Neural-network predictions for real and hypothetical materials (not calculations)

a-TiO2–GeO2–B2O3 (69.6 mol% TiO2, 21.7 mol% GeO2, 8.7 mol% B2O3) / ML-r²SCAN with HSE06's shift (remark: a learned potential made the glass; this method failed a lab check) / estimated Eg (Tauc) 4.20 eV
a-HfO2–Al2O3–Y2O3 (78 mol% HfO2, 11.6 mol% Al2O3, 10.4 mol% Y2O3) / ML-r²SCAN with HSE06's shift (remark: a learned potential made the glass; this method failed a lab check) / estimated Eg (Tauc) 5.58 eV
amorphous Nb76Ca24 oxide / ML-r²SCAN with HSE06's shift (remark: a learned potential made the glass; this method failed a lab check) / estimated Eg (Tauc) 4.34 eV
a-As50Te33Se17 (at.%) / ML-r²SCAN with HSE06's shift (remark: a learned potential made the glass; this method failed a lab check) / estimated Eg (Tauc) 0.86 eV
a-SnO2–Ga2O3–In2O3–SiO2 (46.4 mol% SnO2, 17.9 mol% Ga2O3, 14.6 mol% In2O3, 21.2 mol% SiO2) / ML-r²SCAN with HSE06's shift (remark: a learned potential made the glass; this method failed a lab check) / estimated Eg (Tauc) 2.82 eV
amorphous In23Ge10Te67 / ML-r²SCAN with HSE06's shift (remark: a learned potential made the glass; this method failed a lab check) / estimated Eg (Tauc) 0.71 eV
amorphous Si55Ti45 oxide / ML-r²SCAN with HSE06's shift (remark: a learned potential made the glass; this method failed a lab check) / estimated Eg (Tauc) 4.59 eV
amorphous Ti48Ge31Ba11Nb10 oxide / ML-r²SCAN with HSE06's shift (remark: a learned potential made the glass; this method failed a lab check) / estimated Eg (Tauc) 4.33 eV